Compound & Symmetry & Case & Theory & Remark & Result \\
\hline
Cu2MnGeTe3S & Cm & Mn vacancy, in the growth that favours it most & ML-r²SCAN+rVV10 with HSE06 band edges & further charges may be stable & formation energy with Fermi level in mid gap 0.4 eV \\
ordered In$_{0.2}$Ga$_{0.8}$Sb & Imm2 & In vacancy, at the chemical potential limit most favorable to the defect & ML-r²SCAN+rVV10 with HSE06 band edges & further charges may be stable & formation energy with Fermi level in mid gap 1.7 eV \\
SnTi$_{2}$O$_{6}$ & C2/c & native O interstitial & an ML model of the study of a defect (r²SCAN, against HSE06's band edges) & further charges may be stable & defect's formation energy in mid-gap, under the growth that favours it 3.0 eV \\
Al5C3N & P63/mmc & interstitial H & an ML model of the study of a defect (r²SCAN, against HSE06's band edges) & further charges may be stable & defect's formation energy in mid-gap, under the growth that favours it 1.2 eV \\
LaSb$_{3}$O$_{9}$ & Cmcm & W on the Sb site, at the chemical potential limit most favorable to the defect & ML-r²SCAN with HSE06 band edges & further charges may be stable & formation energy with Fermi level in mid gap 0.1 eV \\
ordered Mg$_{0.5}$Hg$_{0.5}$SiAs$_{2}$ & I$\bar{4}$ & H interstitial defect & an ML model of the study of a defect (r²SCAN, against HSE06's band edges) & further charges may be stable & defect's formation energy in mid-gap, under the growth that favours it 1.5 eV \\
BePt$_{4}$S$_{5}$ & P$\bar{4}$m2 & Li interstitial defect, at the chemical potential limit most favorable to the defect & ML-r²SCAN+rVV10 with HSE06 band edges & further charges may be stable & formation energy with Fermi level in mid gap 0.9 eV \\
MgV$_{2}$O$_{6}$ & C2/m & Cr on the Mg site, at the chemical potential limit most favorable to the defect & ML-r²SCAN with HSE06 band edges & further charges may be stable & formation energy with Fermi level in mid gap 0.1 eV \\
BaTi$_{5}$O$_{11}$ & P2$_{1}$/c & Y interstitial defect & an ML model of the study of a defect (r²SCAN, against HSE06's band edges, with one trapped carrier's self-interaction removed) & further charges may be stable & defect's formation energy in mid-gap, under the growth that favours it -2.1 eV \\
ZnTe & F$\bar{4}$3m & Cu interstitial defect & an ML model of the study of a defect (r²SCAN+rVV10, against HSE06's band edges, with one trapped carrier's self-interaction removed) & further charges may be stable & defect's formation energy in mid-gap, under the growth that favours it 1.5 eV \\
Zr2Pt2AlBi & I-42d & Ni on Zr's site, in the growth that favours it most & ML-r²SCAN with HSE06 band edges & further charges may be stable & formation energy with Fermi level in mid gap 3.0 eV \\
Cd5TeS4 & I-4m2 & N on Te's site, in the growth that favours it most & ML-r²SCAN+rVV10 with HSE06 band edges & further charges may be stable & formation energy with Fermi level in mid gap 2.5 eV \\
ordered Ga$_{0.5}$Al$_{0.5}$SiSe & P$\bar{3}$m1 & Si vacancy, at the chemical potential limit most favorable to the defect & ML-r²SCAN+rVV10 with HSE06 band edges & further charges may be stable & formation energy with Fermi level in mid gap 2.3 eV \\
MgSiO$_{3}$ & C2/c & K interstitial defect, at the chemical potential limit most favorable to the defect & ML-r²SCAN with HSE06 band edges & further charges may be stable & formation energy with Fermi level in mid gap 5.3 eV \\
K$_{2}$PbO$_{2}$ & P$\bar{1}$ & Ni on the O site & an ML model of the study of a defect (r²SCAN, against HSE06's band edges) & further charges may be stable & defect's formation energy in mid-gap, under the growth that favours it 2.3 eV \\
SiC & F$\bar{4}$3m & Ta on the Si site & an ML model of the study of a defect (r²SCAN, against HSE06's band edges) & further charges may be stable & defect's formation energy in mid-gap, under the growth that favours it 2.6 eV \\